At the ML-r2SCAN meta-GGA level, HfGe on GaN(000-1) shows a specific interfacial energy of 0.53 J/m^2. At the ML-r2SCAN meta-GGA level, Ce6NbO12 (R-3, No. 148) shows a bulk modulus of 146 GPa. According to ML-HSEsol, AgPb15Te16 (Im-3m, No. 229) has an estimated band-gap energy of 0.00 eV. According to ML-HSE06 hybrid DFT, SrTiVO5 (C2/c, No. 15) has an estimated band-gap energy of 1.74 eV.